README: all listed values are machine-learned estimates of what the stated method would give and should not be cited as calculations or measurements. Some random noise has been added.

The pairing energy (neutral defects, positive if bound) for a vanadium substitutional paired with the Cr interstitial in α-Ge, according to ML-estimated HSE, is 2.1 eV.
With the ML-estimated HSE functional, the Eb (energy cost of separating the pair) for neutral pair from neutral constituents for a nearest-neighbor Fe_Ge–Y_Si pair in zinc-blende GeSi (alloy in an ordered configuration) works out to 2.05 eV.
The pair binding energy for neutral defects (isolated defects minus complex) obtained with ML-estimated HSE for the Cl_Si–Hf_Si complex in Si-I is 2.05 eV.
For a system consisting of an interstitial Fe atom adjacent to substitutional S on the Ge site (Fe_{i}–S_{Ge}) in zincblende Si0.5Ge0.5 (F-43m, cubic, modeled as an ordered alloy), the ML-estimated HSE binding energy (positive if they attract) (between neutral defects) is 1.56 eV.
If you need the complex binding energy for neutral pair from neutral constituents (positive if bound) for the (V_Si + Cd_Si) complex in zinc-blende Si₀.₅Ge₀.₅ (No. 216, modeled as an ordered alloy), ML-estimated HSE gives 1.94 eV.
For the sequential binding energy (energy with which the preformed neutral cluster holds one further neutral interstitial) for interstitial Co attached to a vacant site bordered by four Al in substitutional positions in diamond cubic Si, the ML-estimated HSE value is 2.06 eV.
What does ML-estimated HSE give for the vacancy-dopant cluster binding energy (amount by which the neutral cluster lies below all its isolated neutral parts) of a monovacancy with two Mg and one N substituted in its first shell in diamond-cubic germanium? 4.04 eV.
In the case of a sulfur atom occupying a germanium lattice site paired with an indium atom occupying a germanium lattice site in zinc-blende SiGe (atomically ordered alloy), the binding energy Eb for neutral pair from neutral constituents (positive = bound) from ML-estimated HSE is about 1.2 eV.
System: a gold–phosphorus defect pair (Au<sub>Si</sub>–P<sub>Si</sub>) in zinc-blende Si<sub>0.5</sub>Ge<sub>0.5</sub> (F-43m, No. 216, ordered alloy); functional: ML-estimated HSE; E<sub>bind</sub> (neutral pair from neutral constituents, isolated defects minus complex): about 0.89 eV.
With the ML-estimated HSE functional, the binding energy of the complex for neutral defects (positive if bound) for a Pd interstitial paired with a Sn atom occupying a Si lattice site (Pdᵢ–Sn_Si) in zinc blende Si₀.₅Ge₀.₅ (F4̄3m, cubic, long-range-ordered alloy) works out to 0.2 eV.
For the binding energy (positive if they attract) (between neutral defects) of interstitial Ru next to interstitial Sc in diamond cubic Si (Fd-3m), ML-estimated HSE yields about 0.7 eV.
With the ML-estimated HSE functional, the binding energy Eb (neutral defects, > 0 is attractive) for a copper dopant on a germanium site paired with the chromium interstitial in zincblende SiGe (F-43m, ordered alloy structure) works out to about 1.8 eV.
System: the dopant-decorated vacancy CGa2V in α-germanium; functional: ML-estimated HSE; total association energy (energy released when the vacancy and all dopants come together, all species neutral): 1.6 eV.
If ML-estimated HSE is used for a complex of one vacancy and four In on adjoining lattice sites in diamond-cubic Ge (Fd-3m) (remark: all defects neutral), the resulting total cluster binding energy is 3.9 eV.
With ML-estimated HSE, the E_b (positive means attraction) for neutral defects for substitutional Ta on the Ge site neighboring Pt at an interstitial site in zinc-blende SiGe (an ordered alloy) is 2.46 eV.
